Predictions of a model fitted to DFT for materials that may not exist (not first-principles results)

Q: What does ML-hybrid DFT (HSE06) give for the (10-1) LiYSiO4 surface [P21/c, monoclinic] (from the bulk band edges)?
A: The EA is 0.87 eV.